Surrogate-model predictions

1. face-centered cubic Rh(111)/rock-salt ThGe(100) stack: ML-estimated r2SCAN+rVV10 interface separation energy 3.77 J m-2
2. P63/mmc Mg(10-11) on I-42d AgAlSe2(101): ML-estimated r2SCAN+rVV10 (remark: this method failed a lab check: work of separation) interface separation energy 1.17 J m-2
3. tetragonal CuAu(101)/orthorhombic AgCu2PS4(010) stack: ML-estimated r2SCAN+rVV10 (remark: this method failed a lab check: work of separation) interface separation energy 1.01 J m-2
4. inverse perovskite Ti3InN(100)/NaCl-type TbAs(100) stack: ML-estimated r2SCAN+rVV10 interface separation energy 2.77 J m-2
5. Sc(0001)/N-ended Ta2N(0001) interface: ML-estimated r2SCAN+rVV10 (remark: this method has passed no lab check, and failed one on pairs that react) work of interfacial separation per unit area 4.46 J m-2
6. trigonal Ti3O(0001)/hexagonal Na3P(10-10) stack: ML-estimated r2SCAN+rVV10 (remark: this method failed a lab check: work of separation) interface separation energy 1.25 J m-2
7. tetragonal BaS3(100)/P-AuBr(001) stack: ML-estimated r2SCAN+rVV10 interface separation energy 0.25 J m-2
8. Pbam Bi2Al4O9(100) on Fd-3m MgAl2O4(110): ML-estimated r2SCAN+rVV10 interface separation energy 1.17 J m-2
9. Fm-3m PtIn2(111) on F-43m GaP(100): ML-estimated r2SCAN+rVV10 (remark: this method failed a lab check: work of separation) interface separation energy 1.35 J m-2
10. cubic PbTe(110)/MoSi2-type OsAl2(001) stack: ML-estimated r2SCAN+rVV10 interface separation energy 1.26 J m-2
11. CaF2-type NiSi2(111)/cubic CaO(100) stack: ML-estimated r2SCAN+rVV10 (remark: this method failed a lab check: work of separation) interface separation energy 1.08 J m-2
12. R-3m Pt3Te4(0001) on I4/mmm MoSi2(110): ML-estimated r2SCAN+rVV10 interface separation energy 1.26 J m-2
13. Pm-3m VIr3(100) on P4/mmm BaNb4O6(100): ML-estimated r2SCAN+rVV10 interface separation energy 3.99 J m-2
14. Im-3m Cr(110) on Pm-3n W(111): ML-estimated r2SCAN+rVV10 interface separation energy 4.7 J m-2
15. Fm-3m K2Se(111) on Pnnm InS(010): ML-estimated r2SCAN+rVV10 interface separation energy 0.3 J m-2
16. tetragonal CaHI(001)/orthorhombic LaLuO3(001) stack: ML-estimated r2SCAN+rVV10 interface separation energy 0.35 J m-2
17. CdI2-type PdTe2(0001)/rhombohedral TlErS2(0001) stack: ML-estimated r2SCAN+rVV10 (remark: this method failed a lab check: work of separation) interface separation energy 0.3 J m-2
18. cubic Pd3Sn(110)/cubic Sc3InN(110) stack: ML-estimated r2SCAN+rVV10 interface separation energy 3.64 J m-2
19. cubic LaPd3(100)/marcasite-type NiSb2(010) stack: ML-estimated r2SCAN+rVV10 interface separation energy 2.5 J m-2
20. CrB-type NiB(111)/tetragonal VNi3(112) stack: ML-estimated r2SCAN+rVV10 interface separation energy 4.52 J m-2
21. P4/mmm CuAu(101) on Fm-3m CaS(100): ML-estimated r2SCAN+rVV10 (remark: this method failed a lab check: work of separation) interface separation energy 0.89 J m-2
22. cubic PbTiO3(100)/cubic InAs(100) stack: ML-estimated r2SCAN+rVV10 interface separation energy 0.89 J m-2
23. monoclinic Ti8Se3(001)/CuAu-type NbIr(101) stack: ML-estimated r2SCAN+rVV10 interface separation energy 3.6 J m-2
24. orthorhombic Ni3B(010)/rhombohedral Ba3As2O8(0001) stack: ML-estimated r2SCAN+rVV10 (remark: this method failed a lab check: work of separation) interface separation energy 0.96 J m-2
25. rhombohedral Bi4Se3(0001)/hexagonal Mg(0001) stack: ML-estimated r2SCAN+rVV10 interface separation energy 0.59 J m-2
26. L12-ordered CuAu3(111)/trigonal SiO2(10-10) stack: ML-estimated r2SCAN+rVV10 (remark: this method failed a lab check: work of separation) interface separation energy 1.65 J m-2
27. cubic LaSe(100)/tetragonal Ta2Ni(110) stack: ML-estimated r2SCAN+rVV10 interface separation energy 2.59 J m-2
28. monoclinic ZrTe3(001)/tetragonal TiAl3(112) stack: ML-estimated r2SCAN+rVV10 interface separation energy 0.88 J m-2
29. tetragonal Ni2B(211)/cubic YSe(100) stack: ML-estimated r2SCAN+rVV10 interface separation energy 2.26 J m-2
30. hexagonal C(0001)/NaCl-type TbAs(100) stack: ML-estimated r2SCAN+rVV10 interface separation energy 0.09 J m-2
31. rhombohedral Bi(0001)/orthorhombic Nb2C(100) stack: ML-estimated r2SCAN+rVV10 interface separation energy 2.09 J m-2
32. NaCl-type PaAs(100)/orthorhombic Y3Ge5(011) stack: ML-estimated r2SCAN+rVV10 interface separation energy 1.56 J m-2